| compound | symmetry | functional | result |
|---|---|---|---|
| Tl2HgSnS4 | I-42m | ML-r²SCAN | electronic permittivity by r2SCAN 7.67 |
| Ca4Hf15TiCrB6O48 | Cc | ML-HSE | electronic permittivity 4.03 |
| Mg3HgTe4 | P-43m | ML-HSE | electronic permittivity 6.12 |
| Bi2Si2O7 | P-1 | ML-r²SCAN and HSE06 | electronic permittivity 3.80 |